# A fitted model's guesses for real and hypothetical materials

Within ML-DFT-r2SCAN, CaMg2CrN4 (Pmn21) is found to have an electronic permittivity of 5.56.
Within ML-r2SCAN+U, trigonal BaMnIrO6 (P312, #149) (at 300 K) is found to have an isotopically pure lattice thermal conductivity of 5.9 W/(m K).
Within ML-r2SCAN+rVV10 with HSE06 band edges, a zirconium-on-indium substitution (Zr_{In}) in orthorhombic ScInS3 (Cmc21, #36) (remark: further charges may be stable) is found to have a transition level above valence band (+1/0) of 2.09 eV.
Within ML-r2SCAN+rVV10, orthorhombic MgNiAl (Imma, #74) is found to have a plasma frequency of 4.89 eV.
amorphous silicon magnesium hafnium zinc oxide (Mg/(Si+Mg+Hf+Zn) = 0.3, Hf/(Si+Mg+Hf+Zn) = 0.27, Zn/(Si+Mg+Hf+Zn) = 0.08) was studied in ML-r2SCAN+rVV10 (remark: a learned potential made the glass), where its formation energy equals -3.12 eV/atom.
Within ML-r2SCAN+rVV10 with HSE06 band edges, the Fe3O4(100)/CdCN2(01-12) contact (remark: this method failed a lab check) is found to have an electron barrier of 1.67 eV.
Within ML-DFT-r2SCAN, rhombohedral AgHgF3 (R3c, #161) is found to have a static dielectric constant of 11.7.
monoclinic Be2CuI4Cl2 (C2/m, #12) was studied in ML-G0W0 with spin-orbit coupling, where its predicted band gap equals 2.13 eV.
Within ML-DFT-r2SCAN, the (001) surface plane of tetragonal Ca4CdO5 (I4/m, #87) is found to have an ionization energy of 4.35 eV.
A neutral missing sulfur atom (v_{S}) in tetragonal Zn4TeSeSO (I-42d, #122) (S-rich) was studied in ML-r2SCAN+rVV10, where its formation energy equals 3.61 eV.
The (11-20) surface of KInS2 (P63/mmc) (from the bulk band edges) was studied in ML-DFT-r2SCAN, where its ionization energy equals 5.26 eV.
a CsCl(110)/Sb2Te3(0001) heterostructure was studied in ML-r2SCAN+rVV10 with HSE06 band edges, where its valence offset (film less substrate) equals -2.10 eV.
Cs2UGeS4 (P2/m) was studied in ML-DFT-HSE06, where its predicted band gap equals 2.04 eV.
amorphous SiO2/HfO2 with a mixed-oxide dipole layer (75% Ba, 25% C) was studied in ML-DFT-r2SCAN (remark: a learned potential made the glass; this method failed a lab check; the HfO2 is largely crystalline), where its threshold shift equals -1.288 V.
Within ML-r2SCAN+rVV10, amorphous indium silicon oxide (Si/(In+Si) = 0.2) (remark: a learned potential made the glass) is found to have a Young's modulus of 99 GPa.
Within an ML model of the study of adsorption in HSE06 (starting from r2SCAN's structures), the (10-11) surface plane of trigonal ScHf3Zn8 (P3m1, #156) is found to have an adsorption energy of Cl by HSE06 of -2.36 eV.
Zn10Si5Mo5S14O21 (C2/c) was studied in ML-DFT-HSE06, where its predicted band gap equals 2.26 eV.
hexagonal Zr3CoRhAgSi3 (P-6, #174) was studied in ML-DFT-r2SCAN, where its predicted band gap equals 0.00 eV.
Within ML-DFT-HSE06, tetragonal Li8Ca3CrO16 (P-4, #81) is found to have an electronic permittivity of 3.28.
orthorhombic BiScO2 (Fmm2, #42) was studied in ML-r2SCANh, where its formation energy equals -2.59 eV per atom.
orthorhombic VFe7Co4 (Immm, #71) was studied in ML-DFT-r2SCAN (remark: without LO-TO splitting), where its highest zone-center phonon equals 332 cm⁻¹.
Within ML-r2SCAN+rVV10 with HSE06 band edges, a LiBr(100)/CdZnTe2(100) [zincblende (110)] heterostructure is found to have a valence offset (film less substrate) of -1.91 eV.
The (100) surface plane of monoclinic AgPd(SeO4)2 (C2/m, #12) (from the bulk band edges) was studied in ML-DFT-r2SCAN, where its ionization energy equals 7.61 eV.
Within ML-DFT-r2SCAN, the (011) surface plane of triclinic Co(SO4)F (P-1, #2) (from the bulk band edges) is found to have an ionization energy of 9.14 eV.